SrCaTi2O6 (space group Pmc21) by ML-r²SCAN, quasi-harmonic to first order -> mean linear thermal expansion at 300 K by r2SCAN 10 10⁻⁶/K